Machine-learning estimates for materials that may not exist (not first-principles results).

amorphous S51Ta43Ti6 oxide | ML-DFT (r2SCAN) (remark: a learned potential made the glass) | formation energy -2.46 eV/atom
InAlSb (37.5% In)–In$_{0.125}$Ga$_{0.875}$As$_{0.125}$Sb$_{0.875}$ heterointerface (substrate: GaAs(001)) | ML-HSE06 + spin-orbit coupling (remark: this method failed a lab check) | hole barrier from the first layer into the second -0.08 eV
P4/nmm BiOI(001) on P-3m1 SnS2(0001) | ML-r2SCAN+rVV10 with HSE06 band edges | valence offset (film less substrate) 0.33 eV
La$_6$As$_3$OS$_2$ (space group C2/m) | ML-r2SCAN+rVV10 | formation energy -2.24 eV/atom
hexagonal CaAgAs (10-10)/hexagonal tungsten diselenide (0001) heterointerface | ML-r2SCAN+rVV10 with HSE06 band edges | valence offset (film less substrate) 1.37 eV
tetragonal AgLaOS (102)/orthorhombic TaVO$_5$ (010) junction | ML-r2SCAN+rVV10 (remark: this method failed a lab check) | work of separation 1.06 J/m²
Cs2CaSnO4 (space group I-42m), O vacancy | ML-r2SCAN with HSE06 band edges (remark: further charges may be stable) | transition level above valence band (+1/0) 2.14 eV
FeScTaO$_5$ (space group Cc) | ML-hybrid DFT (HSE06) | electronic permittivity 4.32